Output of a DFT surrogate for possibly hypothetical materials.

- Lu2TiCdO6 (space group P21/c), at 300 K: ML-r2SCAN+U lattice thermal conductivity κl in the absence of isotopic disorder 2.6 W m-1 K-1
- manganese selenite (space group Pnma, #62): ML-r2SCAN meta-GGA isotopically pure average lattice thermal conductivity at 300 K (r2SCAN, BTE) 2.6 W m-1 K-1
- Ca2CrBO5 (space group Pnma), at 300 K: ML-r2SCAN+U lattice thermal conductivity κl in the absence of isotopic disorder 5 W m-1 K-1
- GaAl2As3 (space group I-4m2, #119): ML-r2SCAN+rVV10 isotopically pure average lattice thermal conductivity at 300 K (r2SCAN, BTE) 45 W m-1 K-1
- AlMgSr2B3O9 (space group P6_3/m, #176), temperature: 300: ML-r2SCAN meta-GGA isotopically pure average lattice thermal conductivity at 300 K (r2SCAN, BTE) 5 W m-1 K-1
- MgCu2SiSe2S2 (space group C2, #5): ML-r2SCAN meta-GGA isotopically pure average lattice thermal conductivity at 300 K (r2SCAN, BTE) 5 W m-1 K-1
- Ca2Ti3Ni4CuSn4Sb (space group Imm2), temperature: 300: ML-r2SCAN meta-GGA isotopically pure average lattice thermal conductivity at 300 K (r2SCAN, BTE) 4 W m-1 K-1
- strontium orthogermanate (space group P2_1/c, #14), at 300 K: ML-r2SCAN meta-GGA lattice thermal conductivity κl in the absence of isotopic disorder 1.9 W m-1 K-1
- La2OS2 (space group Pnma, #62), at 300 K: ML-r2SCAN+rVV10 lattice thermal conductivity κl in the absence of isotopic disorder 3.2 W m-1 K-1
- Sn3TiCa4O12 (space group R-3, #148), at 300 K: ML-r2SCAN meta-GGA lattice thermal conductivity κl in the absence of isotopic disorder 6 W m-1 K-1
- BeV8Ni3O24 (space group R3), at 300 K: ML-r2SCAN+rVV10 lattice thermal conductivity κl in the absence of isotopic disorder 2.6 W m-1 K-1
- Te20O41 (space group P1), at 300 K: ML-r2SCAN meta-GGA lattice thermal conductivity κl in the absence of isotopic disorder 1.1 W m-1 K-1